Values estimated by a neural network for real and hypothetical materials (not calculations):

Within ML-r2SCAN+rVV10 with HSE06 band edges, the point defect Mn<sub>Mg</sub> in Ca<sub>5</sub>MgTe<sub>6</sub> (C2/m) (at the allowed chemical potentials that minimize its formation energy) (remark: further charges may be stable) is found to have a formation energy with Fermi level at valence band top (charge 0) of 0.03 eV.
Within ML-r²SCAN, Ca4AgON2 (Amm2) is found to have a sunlight absorbed by an opaque piece of 67.6 %.
Within ML-r²SCAN, RhPdIrSb (P4/nmm) is found to have a resistivity times mean free path along best axis of 9.4 ×10⁻¹⁶ Ω m².
Within ML-r²SCAN, FeRh<sub>5</sub>Al<sub>6</sub> (Immm) is found to have a resistivity times mean free path along best axis of 22.2 ×10⁻¹⁶ Ω m².